Estimates for ideal, clean interfaces

Formula & Theory & Remark & Work of interfacial separation [J m-2] \\
\hline
Ru$_{7}$B$_{3}$(11$\bar{2}$0) [P6$_{3}$mc] on lead bromide (101) [Pnma] & ML-estimated r2SCAN+rVV10 & this method failed a lab check: work of separation & 1.36 \\
trititanium aluminide (10$\bar{1}$0) [P6$_{3}$/mmc] on cesium oxide (0001) [R$\bar{3}$m] & ML-estimated r2SCAN+rVV10 & this method failed a lab check: work of separation & 0.67 \\
dititanium carbide (100) [Fd$\bar{3}$m] on platinum(110) [Fm$\bar{3}$m] & ML-estimated r2SCAN+rVV10 & - & 4.69 \\
P-3m1 La2O3(01-11) on P63/mmc SrIn2P2(0001) & ML-estimated r2SCAN+rVV10 & - & 1.26 \\